A fitted model's guesses (not calculations)

Crystal  Space group  System  Method  Remark  Result
Ti$_{4}$P$_{3}$/Ge(001) Schottky junction  -  -  ML-DFT-r2SCAN  -  interface energy 1.13 J/m²
Ge1 Na2 S4 Zn1  No. 4  temperature: 300  ML-r2SCAN+rVV10  -  mean lattice thermal conductivity with one isotope of each element at 300 K by the Boltzmann equation in r2SCAN 1.07 W/(m K)
Fe1 Ge3 Mg2  No. 63  -  ML-DFT-r2SCAN  -  plasma frequency 3.20 eV
BL TaTe$_{4}$Br  -  -  ML-r2SCAN+rVV10  this method failed a lab check  work of separation 0.300 J/m²
Ca3Mg4CdSbAs3F4  Pm  at 300 K  ML-DFT-r2SCAN  -  isotopically pure lattice thermal conductivity 2.08 W/(m K)
Sc2 Se1 Te1  No. 160  -  ML-G0W0 with spin-orbit coupling  -  estimated band gap 0.38 eV
a-WGeSbS (atomic ratio W:Ge:Sb:S = 15:30:31:24)  -  -  ML-r2SCAN+rVV10  a learned potential made the glass  formation energy -0.04 eV/atom
In1 Ir1 Zr2  No. 139  -  ML-DFT-r2SCAN  -  estimated band gap 0.00 eV